Estimates for ideal, clean interfaces

[ML-r2SCAN+rVV10] Ti2AlN(0001) [P63/mmc]/SrMoO4(112) [I41/a] interface (remark: this method failed a lab check: work of separation): work of separation = 2.93 J/m²
[ML-r2SCAN+rVV10] ZrRu(111) [Pm-3m]/Ni3N(0001) [P6322] interface: work of separation = 4.46 J/m²
[ML-r2SCAN+rVV10] ThP(100) [Fm-3m]/ZnAl2Te4(100) [I-4] interface (remark: this method failed a lab check: work of separation): work of separation = 0.66 J/m²
[ML-r2SCAN+rVV10] Fm-3m Pd(100) on P4/mmm BaNb4O6(001): work of separation = 1.97 J/m²
[ML-r2SCAN+rVV10] TaIr3(100) [Pm-3m]/Ca3Ti2O7(100) [Cmc21] interface (remark: this method failed a lab check: work of separation): work of separation = 2.92 J/m²
[ML-r2SCAN+rVV10] Cmcm YSi(010) on P42/nmc Nb4O5(201): work of separation = 1.73 J/m²
[ML-r2SCAN+rVV10] Mg4Ta2O9(0001) [P-3c1]/CaPtF6(01-12) [R-3] interface: work of separation = 0.9 J/m²
[ML-r2SCAN+rVV10] Mg(0001)/ruthenium diboride-structured RuB2(210) (remark: this method has passed no lab check, and failed one on pairs that react): work of separation = 2.52 J/m²